These calculated values have been blurred a little, so none is exact

## monoclinic HfO2, Nb on Hf's site next to interstitial F
approximate HSE06 results
remark: Nb_Hf–F_i can rearrange into a lower defect; the host may rearrange around F_i(0); F_i can rearrange into a lower defect
neutral-state association energy: 2.7 eV